Estimated by a model fitted to DFT

With ML-HSE06, we obtain for B on C's site next to Mg on Si's site in 4H-SiC (remark: shallow levels aren't counted) a +2/+1 charge-state transition energy above the VBM of 0.11 eV. With estimated HSE06, we obtain for the H interstitial paired with the vanadium interstitial in monoclinic zirconium oxide (space group P21/c, monoclinic) (remark: shallow levels aren't counted) a trap level Et − Ev (+4/+3) of 2.2 eV.